Estimated by a model fitted to DFT

At the estimated HSE06 level, a single Ti atom replacing Y in the first coordination shell of the V_O defect in cubic Y2O3 (remark: shallow levels aren't counted) shows a transition level above valence band (+3/+2) of 3.09 eV.

At the ML-predicted HSE06 level, the nearest-neighbour configuration of the P-on-Si substitution and a vacancy left by a missing C atom in 4H-SiC (remark: shallow levels aren't counted) shows a position of the +2/+1 level above the VBM of 0.97 eV.

According to ML-HSE06, nitrogen replacing an oxygen atom beside substitutional carbon on the oxygen sublattice in β-Ga2O3 in C2/m (remark: shallow levels aren't counted) has a transition level for +3/+1 relative to the VBM of 2.63 eV.

According to surrogate HSE06, the Hf_In-Mo_Ga complex in In0.5Ga0.5As, with In and Ga in alternate (001) planes (the real alloy is mostly random) (remark: shallow levels aren't counted) has a ε(+2/+1) above the valence band maximum of 0.24 eV.

According to surrogate HSE06, the first-neighbour pair formed by interstitial C and the Ga monovacancy in wurtzite GaN in P63mc (remark: shallow levels aren't counted) has a transition level above valence band (+2/+1) of 0.38 eV.

At the estimated HSE06 level, B occupying one Hf site in the first coordination shell of As occupying one Hf site in baddeleyite-type HfO2 (remark: shallow levels aren't counted) shows a transition level above valence band (+1/0) of 0.88 eV.

At the estimated HSE06 level, the nearest-neighbour pair of a vacant Si site and a single As atom replacing Si in hafnon (HfSiO4) (remark: shallow levels aren't counted) shows a 0/-3 thermodynamic level (from VBM) of 2.79 eV.

At the estimated HSE06 level, the Cl_i-H_i complex in molybdenite (MoS2) in P63/mmc (remark: shallow levels aren't counted) shows a thermodynamic +2/0 level above the valence band of 0.27 eV.

At the ML-estimated HSE06 level, the Hf monovacancy and Na on the Zr sublattice on neighbouring sites in Hf0.5Zr0.5O2 in hafnia's polar orthorhombic form, with Hf and Zr in alternate (001) planes (remark: shallow levels aren't counted) shows a location of ε(-3/-4) above the valence band edge of 2.21 eV.

According to surrogate HSE06, the 1NN complex of Cu occupying one Ga site with Mg at a site normally held by Ga in zinc-blende GaAs in F-43m (remark: shallow levels aren't counted) has a transition level above valence band (-1/-2) of 0.43 eV.

According to ML-predicted HSE06, Te on O's site next to interstitial O in bixbyite In2O3 (remark: shallow levels aren't counted) has a thermodynamic charge transition level (+5/+2) from the valence band of 0.8 eV.

According to ML-HSE06, the Ba-on-Zr substitution in the first coordination shell of Mg occupying one Zr site in monoclinic ZrO2 in P21/c (remark: shallow levels aren't counted) has a thermodynamic charge transition level (-2/-4) from the valence band of 2.48 eV.

According to estimated HSE06, the Cl_Se-Ni_W complex in 2H-WSe2 in P63/mmc (remark: shallow levels aren't counted) has a +1/0 level, VBM-referenced of 0.06 eV.

According to ML-estimated HSE06, the As-on-Si substitution as a nearest neighbour of interstitial Fe in SiGe, ordered as zinc blende (the real alloy is random) (remark: shallow levels aren't counted) has a ε(+1/0) − E_V of 1.06 eV.

At the ML-HSE06 level, the nearest-neighbour pair of Be on the Al sublattice and Lu substituting for Al in wurtzite AlN in P63mc (remark: shallow levels aren't counted) shows a transition level above valence band (+1/0) of 0.21 eV.

At the ML-predicted HSE06 level, Bi on C's site next to interstitial Cr in C in Fd-3m (remark: shallow levels aren't counted) shows a transition level above valence band (+3/+2) of 0.55 eV.

At the estimated HSE06 level, Ge on Al's site next to interstitial Cl in α-Al2O3 (remark: shallow levels aren't counted) shows a location of ε(+2/+1) above the valence band edge of 2.76 eV.

At the estimated HSE06 level, the Ca_Ce-Cu_i pair in ceria (CeO2) in Fm-3m (remark: shallow levels aren't counted) shows a transition level for +2/+1 relative to the VBM of 0.54 eV.

At the ML-estimated HSE06 level, Sc occupying one Si site with a vacancy on the O sublattice as its nearest neighbour in low quartz (SiO2) (remark: shallow levels aren't counted) shows a transition level above valence band (+1/-1) of 4.2 eV.

According to estimated HSE06, Na on the Sc sublattice directly beside substitutional Re on the Sc site in bixbyite Sc2O3 (remark: shallow levels aren't counted) has an energy of the +2/+1 transition above the valence band top of 0.32 eV.

According to ML-predicted HSE06, Ga on O's site next to Se on O's site in InGaZnO4 in P2/m (an ordered alloy) (remark: shallow levels aren't counted) has a transition level above valence band (0/-1) of 2.61 eV.

According to ML-HSE06, C on O's site next to I on O's site in rutile GeO2 (remark: shallow levels aren't counted) has an energy of the +1/0 transition above the valence band top of 2.4 eV.

According to estimated HSE06, the 1NN complex of the F_N substitutional defect with I at a site normally held by N in bulk hexagonal BN (remark: shallow levels aren't counted) has a transition level for +1/0 relative to the VBM of 3.35 eV.

According to estimated HSE06, the nearest-neighbour configuration of C on the Zn sublattice and C on the Zn sublattice in zinc-blende ZnSe (remark: shallow levels aren't counted) has a 0/-2 ionization level above the VBM of 2.09 eV.